# A fitted model's guesses for possibly hypothetical materials

Ca2PdPH (P21/m, No. 11) by ML-r2SCAN+rVV10 → estimated band gap 0.1 eV